Values estimated by a neural network (not first-principles results)

We ran ML-r²SCAN on the (101) surface of K2Hg2PdH6 (Pnma) (from the bulk band edges) and found that its VBM depth below vacuum is 4.18 eV. We ran ML-r2SCAN+D3 on amorphous Se0.54As0.29Ge0.11Te0.06 (remark: a learned potential made the glass) and found that its formation energy is -0.06 eV/atom.